Estimated by a model fitted to DFT

Within surrogate HSE06, a complex of substitutional B on the Hf sublattice and Ta substituting for Hf in monoclinic HfO2 is found to have a pair binding energy at total charge +1 of 0.3 eV.